| Formula | Symmetry | Theory | Electron Frohlich coupling |
|---|---|---|---|
| TiN2H4F2 | #12 | ML-r2SCAN+rVV10 and r2SCAN | 6.5 |
| Tl2SiSe3 | #2 | ML-r2SCAN+rVV10 and r2SCAN | 1.68 |